These calculated values have been blurred a little, so none is exact.

Next is trigonal CaMg₂Sb₂(0001) on an orthorhombic La₃TaO₇(110) substrate, where approximate r2SCAN+rVV10 with HSE06 band edges puts the valence band offset of CaMg₂Sb₂ with respect to La₃TaO₇ at 3.0 eV.
In the approximate r2SCAN with hybrid band edges description of a film of a-Y₀.₈Zn₀.₂O₁.₄ on GaN (remark: a learned potential made the glass), the hole tunneling barrier is 0.89 eV.
When monolayer arsenene stacked on monolayer GaSe is treated with approximate r2SCAN+rVV10 with HSE06 band edges, the conduction band offset of arsenene with respect to GaSe is 0.18 eV.
For reference, the approximate r2SCAN transition level (+2/0) above Ev for the S–Sn complex (S_P–Sn_In) in ZB InP is 0.50 eV.
The entry for the Al–Ta complex (Al_Zr–Ta_Zr) in monoclinic ZrO₂ (P2₁/c) records the approximate HSE06 Eb (neutral pair from neutral constituents, positive means attraction) as about 4.0 eV.
For the hole Schottky barrier for the O-terminated diamond(100)–YAu interface (remark: this method failed its lab check), the approximate r2SCAN with HSE06 band edges value is about 0.83 eV.
Turning to a Σ19(116) grain boundary in copper with carbon interstitials at sites 1 and 3 and a third carbon atom replacing the host atom at the spacious site, the approximate LDA (VASP, on a learned potential's structure) average segregation energy per defect amounts to -0.94 eV.
Based on approximate r2SCAN, the lowest total energy found for defects 4.56 Å apart minus that of the nearest pair in the +1 charge state for the Li–Si complex (Li_Zn–Si_Zn) in zincite (ZnO) is estimated at about 0.2 eV.
In approximate HSE06, the Eb (neutral pair from neutral constituents, positive means attraction) associated with In on Ga's site next to Se on As's site in zinc-blende GaAs (F-43m) is 0.49 eV.
If approximate r2SCAN (VASP, relaxed) is used for a-Ti₀.₅₀Si₀.₅₀/Si (contact sample 14, dopant: Sb_Si, plane 5, site 4, NN: 4 Si), the resulting E_seg relative to the bulk is about -0.76 eV.
The entry for the vacancy–H complex (V_F–Hᵢ) in fluorite CaF₂ records the approximate HSE06 metastable double donor level (+2/+1) below Ec as 3.08 eV.
For reference, the approximate r2SCAN with HSE06 band edges hole Schottky barrier for the ZnS(001)–HfGa₃ interface (remark: this method failed its lab check) is about 2.4 eV.
